compound & space group & case & method & remark & result \\
\hline
perovskite TbGaO3 & - & (001) face & ML-r2SCAN & - & surface energy 1.6 J/m² \\
amorphous SiO2–Al2O3–Ta2O5 (71 mol% SiO2, 22.6 mol% Al2O3, 6.5 mol% Ta2O5) & - & - & ML-r2SCAN+rVV10 & a learned potential made the glass & density 3.0 g/cm³ \\
C2/m Ga4GeO8(001) on R3m BaTiO3(11-20), fit 2 & - & - & ML-r2SCAN+rVV10 & this method failed a lab check & work of separation 1.7 J/m² \\
SbO_x-inserted amorphous SiO2/HfO2 at a cation dose of 10.9×10¹⁴ cm⁻² & - & - & ML-r2SCAN & a learned potential made the glass; this method failed a lab check; the HfO2 is largely crystalline & threshold shift -0.27 V \\
NbCrGaC & P-6m2 & - & ML-r2SCAN & - & plasma frequency 2.7 eV \\
Nb6Co3Sb5As10 & R3 & - & ML-r2SCAN+rVV10 & - & estimated band gap 0.0 eV \\
K4La3V2O10 & P-1 & - & ML-r2SCAN & - & shear modulus 31 GPa \\
TiGe11N16 & Pm & - & ML-r2SCAN & - & static dielectric constant 11 \\